Estimated by a model fitted to DFT

I4/mmm TaNi2(110) on Pna21 CdP2(100) by estimated r2SCAN+rVV10 (remark: this method failed a lab check: work of separation) → work of separation (WoS) 2.01 J m⁻²
hexagonal Mo<sub>2</sub>GaC(0001)/rhombohedral B<sub>6</sub>As(0001) stack by estimated r2SCAN+rVV10 (remark: this method failed a lab check: work of separation) → work of separation (WoS) 4.69 J m⁻²
tetragonal TiAl(101)/orthorhombic Bi<sub>2</sub>O<sub>2</sub>S(110) stack by estimated r2SCAN+rVV10 (remark: this method failed a lab check: work of separation) → work of separation (WoS) 2.25 J m⁻²
monoclinic Nb<sub>2</sub>O<sub>5</sub>(100)/orthorhombic Ca<sub>2</sub>SnO<sub>4</sub>(010) stack by estimated r2SCAN+rVV10 → work of separation (WoS) 1.4 J m⁻²
cubic Pt(111)/hexagonal Sc<sub>2</sub>O<sub>2</sub>S(0001) stack by estimated r2SCAN+rVV10 (remark: this method failed a lab check: work of separation) → work of separation (WoS) 0.99 J m⁻²
rhombohedral BaSnF6(01-12) with a B2 TiRe(100) overlayer by estimated r2SCAN+rVV10 (remark: this method failed a lab check: work of separation) → work of separation (WoS) 2.61 J m⁻²
Cu(001) on Pt-ended PtCoO2(0001) (delafossite structure) by estimated r2SCAN+rVV10 (remark: this method has passed no lab check, and failed one on pairs that react) → interfacial cleavage energy 5.06 J m⁻²
Pm-3m TiRu(111) on P4/mmm PdHg(110) by estimated r2SCAN+rVV10 → work of separation (WoS) 2.94 J m⁻²
P-6m2 WC(10-10) on Cmcm CrB(111) by estimated r2SCAN+rVV10 → work of separation (WoS) 4.56 J m⁻²
cubic Co(111)/tetragonal CoGa<sub>3</sub>(100) stack by estimated r2SCAN+rVV10 → work of separation (WoS) 3.14 J m⁻²
Ta(110) on VSi-ended V3Si(001) (A15 structure) by estimated r2SCAN+rVV10 (remark: this method has passed no lab check, and failed one on pairs that react) → interfacial cleavage energy 4.9 J m⁻²
tetragonal PdHg(101)/hexagonal Co(10-11) stack by estimated r2SCAN+rVV10 → work of separation (WoS) 2.73 J m⁻²
tetragonal TaNi<sub>2</sub>(001)/orthorhombic TaB(111) stack by estimated r2SCAN+rVV10 → work of separation (WoS) 4.87 J m⁻²
cubic Ca<sub>3</sub>BiN(100)/cubic SrTe(100) stack by estimated r2SCAN+rVV10 → work of separation (WoS) 0.89 J m⁻²
hexagonal MoC(10-11)/trigonal CaI<sub>2</sub>(0001) stack by estimated r2SCAN+rVV10 (remark: this method failed a lab check: work of separation) → work of separation (WoS) 0.44 J m⁻²
cubic TmIn<sub>3</sub>(111)/cubic CuAu<sub>3</sub>(111) stack by estimated r2SCAN+rVV10 → work of separation (WoS) 2.24 J m⁻²
hexagonal Tc(0001)/hexagonal ScB<sub>2</sub>(11-20) stack by estimated r2SCAN+rVV10 → work of separation (WoS) 4.72 J m⁻²
orthorhombic Ir<sub>2</sub>Si(001)/cubic Ca(111) stack by estimated r2SCAN+rVV10 → work of separation (WoS) 3.13 J m⁻²
P63/mmc C(0001) on P63/mmc SrCuAs(0001) by estimated r2SCAN+rVV10 (remark: this method failed a lab check: work of separation) → work of separation (WoS) 0.59 J m⁻²
trigonal HfTe<sub>2</sub>(0001)/cubic ScPt(110) stack by estimated r2SCAN+rVV10 → work of separation (WoS) 1.14 J m⁻²
cubic TiTc(110)/cubic YN(100) stack by estimated r2SCAN+rVV10 (remark: this method failed a lab check: work of separation) → work of separation (WoS) 1.96 J m⁻²
orthorhombic Ni<sub>2</sub>Si(100)/cubic FeNi<sub>3</sub>(110) stack by estimated r2SCAN+rVV10 → work of separation (WoS) 4.68 J m⁻²
tetragonal TiAl<sub>3</sub>(001)/trigonal Rb<sub>2</sub>PtC<sub>2</sub>(10-10) stack by estimated r2SCAN+rVV10 (remark: this method failed a lab check: work of separation) → work of separation (WoS) 0.52 J m⁻²
tetragonal Nb<sub>3</sub>B<sub>2</sub>(110)/cubic CaO(100) stack by estimated r2SCAN+rVV10 (remark: this method failed a lab check: work of separation) → work of separation (WoS) 1.37 J m⁻²